Estimates, from a fitted model

For each compound: ML-estimated elastic stiffness constant C12 [GPa]; ML-estimated coefficient of thermal conductivity [W m⁻¹ K⁻¹]; ML-estimated indentation hardness [GPa]
CsRbCl2 (space group Fm-3m) = 7.1 1.08 0.154
ZrSnO4 = 130 11.7 10.1
La1.61Gd0.39Ni7 = 100 16.5 4.96
bismuth phosphide = 29 7.7 1.14
KLi0.4Na0.6TeO4 = 37 1.76 2.48
CsZnF3 = 34 2.01 1.90
Tb2Zr2O7 = 110 1.95 12.7
P0.65As0.35 = 15 14.1 3.87
SmS0.95O0.05 = 14 13.0 3.25
Nb0.7Mo0.3 = 150 66 2.93
aluminium vanadate = 90 4.45 10.5
Cs1.2Rb0.8AgBiCl6 = 20 0.350 0.81
Fe0.04Cu0.96 = 120 161 2.83
ErAlRh = 90 16.9 6.2
Lu0.95Ce0.05 = 31 11.6 0.94
Cs10KAl3F20 = 17 0.65 1.74
TaTiV = 110 15.5 3.94
Mo0.97Mn0.03 = 160 115 2.62
Na0.8Li0.2 = 6.6 89 0.096
B3Mo5 = 170 40.5 21.9
Al0.8Co6.32W0.792Hf0.088 = 170 18.1 5.2
Ce33Co13B18C34 = 76 4.40 9.8
Zn0.982Mn0.018O2H2 = 47 6.6 2.20